In place of calculations or measurements, all entries below give a machine-learned model's estimate of what the named method would yield. Some random noise has been added.

The ML-estimated r2SCAN number for the relaxed separation work of a film of TiAl(101) on Hf-ended orthorhombic perovskite-type SrHfO3(010) with 1.0e15 atoms/cm² of F at the interface (remark: not checked against measurements) is 0.6 J/m².
Within ML-estimated r2SCAN, the interfacial work of separation for an interface holding Ti at a coverage of 0.58 ML between W(110) and V-ended A15-type V3Si(001) (remark: not checked against measurements) comes to 4.8 J/m2.
Checked the ML-estimated r2SCAN+rVV10 work of separation (relaxed separated slabs minus the joined interface, per unit area, with the impurity on its preferred side) for Fe(110)/HfC(001) (rock salt structure) with 1/4 ML of Ti between film and substrate (remark: this method has passed no lab check, and failed one on pairs that react) and got 3.0 J/m2.
For a system consisting of a complex of the Br_F substitutional defect and H on the F sublattice at nearest-neighbour separation in CaF2 (Fm-3m), the ML-estimated HSE06 binding energy (energy released when two neutral defects form a neutral pair) is 0.1 eV.
